{"compound": "Ag3Mg4Al3", "space_group": "P63/mmc, no. 194", "method": "ML-DFT-r2SCAN", "total magnetic moment per atom [μB per atom]": 0.000}
{"compound": "CrNi9Pd2", "space_group": "Im-3m, no. 229", "method": "ML-DFT-r2SCAN", "E_coh [eV per atom]": 4.42}
{"compound": "AgCuPO4", "space_group": "Pna21", "method": "ML-r2SCAN shifted to the HSE06 gap", "direct-transition absorption onset at α = 1 × 10⁴ cm⁻¹ [eV]": 3.11}
{"compound": "cubic Laves phase YRh2", "method": "ML-DFT-r2SCAN", "average imaginary part of the interband relative permittivity (800–2500 nm)": 62.4}
{"compound": "NaAgCe2S4", "space_group": "Imma, no. 74", "method": "ML-r2SCAN shifted to the HSE06 gap", "absorption coefficient at 589 nm from direct transitions [per μm]": 0.0}
{"compound": "Fe6Si2PS3", "space_group": "P42/m, no. 84", "method": "ML-DFT-r2SCAN", "highest magnetic moment on any atom [μ_B]": 1.95}
{"compound": "PrNiIn5", "space_group": "P4/mmm, no. 123", "method": "ML-DFT-r2SCAN", "theoretical density [g/cc]": 7.91}
{"compound": "Y3Ir3Al", "space_group": "Cmcm, no. 63", "method": "ML-DFT-r2SCAN", "intensity reflection coefficient at 650 nm [%]": 53.6}
{"compound": "CaZn2(AsO4)2", "space_group": "P21/c, no. 14", "method": "ML-DFT-r2SCAN", "Young's modulus E [GPa]": 65}
{"compound": "KNpTiHgF12", "space_group": "P63/m, no. 176", "method": "ML-r2SCAN shifted to the HSE06 gap", "refractive index along the c axis at 589 nm": 1.63}
{"compound": "P6422 TaSi2(10-10) on a Fm-3m ThP(100) substrate", "method": "ML-r2SCAN+rVV10", "shortest nearest-neighbor distance across the interface [Å]": 2.43}
{"compound": "SrTiGaSi2", "space_group": "I4mm, no. 107", "method": "ML-DFT-r2SCAN", "solar-weighted absorptance of an optically thick sample [%]": 49.7}